Estimates for ideal, clean interfaces

* Pm-3m CoGa(110) on Fm-3m ThSe(100): surrogate r2SCAN+rVV10 work of separation 2.51 J/m²
* LaTe(100)/HfN(100): surrogate r2SCAN+rVV10 work of separation 0.98 J/m²
* PdGe(101)/HfMo2(111): surrogate r2SCAN+rVV10 work of separation 4.01 J/m²
* MoB(001)/Ti4O5(001): surrogate r2SCAN+rVV10 work of separation 2.85 J/m²
* Tm(0001)/Ba2ZrO4(001): surrogate r2SCAN+rVV10 (remark: this method failed a lab check: work of separation) work of separation 1.46 J/m²
* Pt(001) on Al-ended AlB2(0001) (aluminium diboride structure): surrogate r2SCAN+rVV10 (remark: this method has passed no lab check, and failed one on pairs that react) work of separation 5.86 J/m²
* ZrNi3(0001)/ZnSiO3(100): surrogate r2SCAN+rVV10 (remark: this method failed a lab check: work of separation) work of separation 2.4 J/m²
* Cr3C2(101)/ZnGeP2(101): surrogate r2SCAN+rVV10 (remark: this method failed a lab check: work of separation) work of separation 2.53 J/m²